A fitted model's guesses for known or invented materials:

## NaScI4O12 bilayer
ML-r2SCAN+rVV10 results
remark: this method failed a lab check
W_sep: 0.70 J/m²